# A fitted model's guesses for materials that may not exist (not calculations)

Formula, Method, γ_int [J/m²]
Pd2Ga on GaP(001), ML-DFT (r2SCAN), 0.99
Be5Au contact on BeTe (110), ML-DFT (r2SCAN), 1.17
MoNi3 contact on diamond (111), ML-DFT (r2SCAN), 3.40
PtSn4 on AlGaN2(000-1), ML-DFT (r2SCAN), 1.81
VRh contact on ZnSe (110), ML-DFT (r2SCAN), 0.90
Ti2Pd3 contact on O-terminated diamond (001), ML-DFT (r2SCAN), -4.45
Sc5Si3 contact on InAlAs2 (001), ML-DFT (r2SCAN), -0.38
Ru contact on BeTe (110), ML-DFT (r2SCAN), 1.72
HfW2 on InAlP2(001), ML-DFT (r2SCAN), 0.20
LuSi contact on GaP (001), ML-DFT (r2SCAN), -0.26
NbNi3 on AlSb(110), ML-DFT (r2SCAN), 0.63
CuAl on c-BN(001), ML-DFT (r2SCAN), 3.20
Mo contact on F-terminated diamond (111), ML-DFT (r2SCAN), -2.53
PdH contact on GaN (0001), ML-DFT (r2SCAN), 0.32
W contact on In2AsP (110), ML-DFT (r2SCAN), 1.66
Mg2Er contact on AlN (10-10), ML-DFT (r2SCAN), 1.11
WRh3 contact on AlGaAs2 (110), ML-DFT (r2SCAN), 0.67
Hf2Pd contact on InGaAs2 (001), ML-DFT (r2SCAN), 0.10
C49-TiSi2 on β-Ga2O3(001), ML-DFT (r2SCAN), -0.74
ScRh contact on Si (111), ML-DFT (r2SCAN), 0.20
Nb3Ir contact on c-BN (110), ML-DFT (r2SCAN), 3.83
Ti3Pd5 contact on AlAs (001), ML-DFT (r2SCAN), 0.50
NbPt2 on β-Ga2O3(001), ML-DFT (r2SCAN), 1.52
Tm on AlP(001), ML-DFT (r2SCAN), -1.81
RhSn2 contact on diamond (110), ML-DFT (r2SCAN), 4.37
Rh2Si contact on Ga2AsSb (001), ML-DFT (r2SCAN), 0.80
Pd3B on CdTe(110), ML-DFT (r2SCAN), 0.56
Hf5Ga3 contact on α-Ga2O3 (0001), ML-DFT (r2SCAN), -3.21
Ti2Ga contact on CdS (0001), ML-DFT (r2SCAN), -0.58
ZrNi2Si2 on AlGaAs2(001), ML-DFT (r2SCAN), 1.00
HfRu contact on Si (111), ML-DFT (r2SCAN), 0.85
Be contact on AlGaAs2 (110), ML-DFT (r2SCAN), 1.76